Output of a DFT surrogate for materials that may not exist (not first-principles results).

Ti (0001)/cubic perovskite-structured KTaO₃ (110) interface / ML-r2SCAN+rVV10 / interfacial separation: 1.06 Å
K (110)/MnP-structured PtSi (210) interface / ML-r2SCAN+rVV10 / interfacial separation: 1.85 Å
Pd(001) on NiSi(011) (MnP structure) / ML-r2SCAN+rVV10 / interfacial separation: 1.37 Å
Sb(0001) on MgO(110) (rock salt structure) / ML-r2SCAN+rVV10 / interfacial separation: 2.60 Å
Tl(0001) on TaSi2(11−21) (C40 structure) / ML-r2SCAN+rVV10 / interfacial separation: 2.37 Å
TiN (001)/BaO-terminated cubic perovskite-structured BaSnO₃ (001) interface / ML-r2SCAN+rVV10 / interfacial separation: 2.41 Å
Pb (001)/N-terminated ε-Fe2N-structured Ta₂N (0001) interface / ML-r2SCAN+rVV10 / interfacial separation: 2.24 Å
Zn (0001)/berlinite-structured GaPO₄ (011̄2) interface / ML-r2SCAN+rVV10 / interfacial separation: 2.30 Å